Estimates, from a fitted model

Columns: ML-estimated Young's modulus [GPa]; ML-estimated volume per atom [Å³]; ML-estimated Debye θ [K]
Cd2SB4: 128, 12.9, 400
Co0.45Pt0.55Ge: 184, 14.8, 310
Pt0.273Zn2.457Al0.18N2: 172, 11.8, 430
Ti0.95W0.05C (Fm-3m): 469, 10.6, 880
TaGa2SbSe8: 36.1, 27, 180
AlCu2Sb: 101, 16.3, 270
YNi4In: 151, 14.6, 330
SnNCr: 151, 13.9, 370
Ti0.4V0.6C: 482, 9.7, 900
Ti0.3Nb0.7C: 500, 10.8, 830
Ti0.94Ta0.06C: 464, 10.6, 870
Hf0.79Nb0.21B2: 540, 9.7, 710
YSi3: 134, 17.7, 470
Al0.1Ti0.9C0.97: 424, 10.5, 910
Ho2Sc6P2O17: 198, 11.7, 550
RbTaN2: 82, 19.5, 250
Ba2N2Ni: 63, 22, 240
Rb0.8Cs1.2PdC2: 32.9, 28, 170
Ti2Fe17N2.548Zr0.052: 201, 11.5, 420
CdFe: 108, 16.2, 280
CuTeH12C4 (P-1): 17.5, 10.2, 260
Nb0.73Hf0.27B2: 546, 9.1, 790
LiLaO2: 132, 13.4, 410